{"formula": "Ce(001) on top of MgO(001)", "xc": "ML-r2SCAN+rVV10 with HSE06 band edges", "φ_Bn [eV]": 2.04}
{"formula": "Rh(001) on Sb2O3(100) (valentinite structure)", "xc": "ML-r2SCAN+rVV10 with HSE06 band edges", "φ_Bn [eV]": 1.60}
{"formula": "Sn(100) on top of Bi2O3(010)", "xc": "ML-r2SCAN+rVV10 with HSE06 band edges", "φ_Bn [eV]": 1.03}
{"formula": "TiN(001) on ZnWO4(010) (wolframite structure)", "xc": "ML-r2SCAN+rVV10 with HSE06 band edges", "φ_Bn [eV]": 0.16}
{"formula": "K(110) on top of BaO-terminated BaSnO3(001)", "xc": "ML-r2SCAN+rVV10 with HSE06 band edges", "φ_Bn [eV]": -0.61}
{"formula": "Mo(110) on top of LiTaO3(11−20)", "xc": "ML-r2SCAN+rVV10 with HSE06 band edges", "φ_Bn [eV]": 1.18}
{"formula": "Fe(110) on top of YVO4(110)", "xc": "ML-r2SCAN+rVV10 with HSE06 band edges", "φ_Bn [eV]": 0.41}
{"formula": "Pt(001) on LaInO3(010) (orthorhombic perovskite structure)", "xc": "ML-r2SCAN+rVV10 with HSE06 band edges", "φ_Bn [eV]": 2.39}